Surrogate-model predictions

| Formula | Functional | Work of separation [J/m²] |
|---|---|---|
| orthorhombic TlF (001) covered by L-Mg$_{2}$NF (101) | estimated r2SCAN+rVV10 | 0.73 |